Machine-learning estimates for possibly hypothetical materials:

With ML-r2SCAN+U, we obtain for Ti2O(AsO4) in #8 a hole effective mass of 4.7 m_0.

With ML-r2SCAN+rVV10 with HSE06 band edges, we obtain for the rhombohedral SmSI(0001)/orthorhombic Ag5SbS4(010) interface (remark: 4f levels left out) a valence band offset Ev(SmSI) − Ev(Ag5SbS4) of -0.45 eV.

Calculations on Sr3Cr2Ge3O12 in #230 with ML-r2SCAN+rVV10 and HSE06 yield a high-frequency dielectric constant of 3.60.

With ML-DFT (r2SCAN), we obtain for the (210) surface of Ru2S in #62 a r²SCAN adsorption energy of H of -0.68 eV.

With ML-DFT (r2SCAN), we obtain for amorphous 69.1SiO2–26.2HfO2–4.7B2O3 (mol%) (remark: a learned potential made the glass) a total dielectric constant (electronic + ionic) of 5.88.

With ML-r2SCAN+U, we obtain for La2NiS4 in #64 a CBM effective mass of 0.84 m_0.

With ML-r2SCANh, we obtain for Pb16MnZr15O48 in Fm-3m a heat of formation of -2.65 eV per atom.

Calculations on a cubic CdTe(110)/orthorhombic YGe3(010) stack, fit 2 with ML-r2SCAN+rVV10 (remark: this method failed a lab check) yield a work of separation W_sep of 1.32 J/m^2.